Estimates, from a fitted model

Columns: ML-estimated modulus of rigidity [GPa]; ML-estimated formation enthalpy [eV/atom]; ML-estimated hardness [GPa]; ML-estimated highest phonon frequency ω_max [cm-1]
Bi0.32Sb0.68 (Cmce): 18.4, -0.03, 0.76, 139
Pd2Cu: 47.2, -0.08, 1.77, 225
Zn2Ge: 36.2, -0.04, 3.63, 188
Sr0.9Ce0.1: 6.1, -0.02, 0.437, 120
Zr2CTe: 81, -1.14, 5.9, 523
SrKF3 (Pm-3m): 22.6, -3.68, 0.84, 340
B4NiPr: 123, -0.56, 19.5, 909
Mo4GaC3: 119, -0.15, 6.4, 706
KNb3O12Sr4: 57, -3.11, 6.5, 864
Ba4Yb2Cu6O13: 55, -2.09, 5.8, 590
La2SrCu2O4.824Te1.206: 42.0, -2.49, 4.72, 543
SrLaTiAlO6 (Pnma): 101, -3.56, 11.3, 801
Al0.93B1.94Te0.06 (P6/mmm): 112, -0.15, 14.0, 976
Ba0.92Fe4Sb2Sn10: 38.1, -0.20, 3.57, 223
GdH5C4OsN2O7: 17.6, -1.17, 3.04, 2847
BaBi: 16.2, -1.05, 1.11, 105
Pd2SnS4: 24.7, -0.47, 3.01, 382
MoCr2: 112, 0.04, 6.3, 331
Al0.68Ga0.12Co6.32W0.88: 98, -0.09, 4.95, 312
Ni2ZrCdAs2: 46.8, -0.61, 5.1, 266
Zr0.95Ce0.05Co: 46.7, -0.38, 5.7, 218
NaB5O8: 26.0, -2.65, 7.1, 1633
IrPd: 120, 0.07, 1.21, 198
Zr0.99Si0.01MoFe (P63/mmc): 58, -0.19, 8.5, 306